Estimated by a model fitted to DFT

Task: estimate the estimated r2SCAN+rVV10 result for a film of Nb$_4$O$_5$(201) (P4$_2$/nmc) on MoSe$_2$(0001) (P6$_3$/mmc) (remark: this method failed a lab check: work of separation).
Answer: work of separation (WoS) 0.83 J/m2

Task: estimate the estimated r2SCAN+rVV10 result for a film of Ta$_3$Al$_2$C(100) (P4$_1$32) on Ag(100) (Fm-3m).
Answer: work of separation (WoS) 2.56 J/m2

Task: estimate the estimated r2SCAN+rVV10 result for a film of HfH$_2$(101) (I4/mmm) on Ti$_2$GaC(0001) (P6$_3$/mmc).
Answer: work of separation (WoS) 3.38 J/m2

Task: estimate the estimated r2SCAN+rVV10 result for I4/mmm Hf3Te2(001) on Pm-3m RuAl(100).
Answer: work of separation (WoS) 2.1 J/m2

Task: estimate the estimated r2SCAN+rVV10 result for a film of Cu$_3$Al(100) (Pmmn) on MoO$_2$(100) (P4$_2$/mnm).
Answer: work of separation (WoS) 1.47 J/m2

Task: estimate the estimated r2SCAN+rVV10 result for a film of Na$_3$P(0001) (P6$_3$/mmc) on Sr$_4$As$_2$O(101) (I4/mmm).
Answer: work of separation (WoS) 0.82 J/m2

Task: estimate the estimated r2SCAN+rVV10 result for a film of BaMoO$_3$(100) (Pm-3m) on FeNi$_3$(100) (Pm-3m).
Answer: work of separation (WoS) 3.02 J/m2

Task: estimate the estimated r2SCAN+rVV10 result for a film of HfMo$_2$(111) (Fd-3m) on La$_4$Ti$_3$O$_{12}$(01-12) (R-3) (remark: this method failed a lab check: work of separation).
Answer: work of separation (WoS) 2.61 J/m2